These calculated values have been blurred a little, so none is exact

Compound	Symmetry	Case	Functional	Remark	Result
monoclinic ZrO2	-	Ge_Zr-F_i pair	approximate HSE06	Ge_Zr–F_i can rearrange into a lower defect; F_i can rearrange into a lower defect	binding energy (Fermi level at the conduction band's bottom) 0.26 eV
cubic Y2O3	Ia-3	Ge on Y's site next to a vacancy of O	approximate HSE06	-	pair binding energy (Ge_Y(-1) + v_O(0) → Ge_Y–v_O(-1)) 1.1 eV